# Approximate values from a learned model for known or invented materials (not simulated directly)

According to ML-r2SCAN+U shifted to the HSE06 gap, La3CoGa2O9 (P-3m1) has an onset of direct absorption at 1 per μm of 4.32 eV.
According to ML-r2SCAN shifted to the HSE06 gap, Ag₂VO₂(PO₄) (No. 12) has an onset of direct absorption at 1 per μm of 3.41 eV.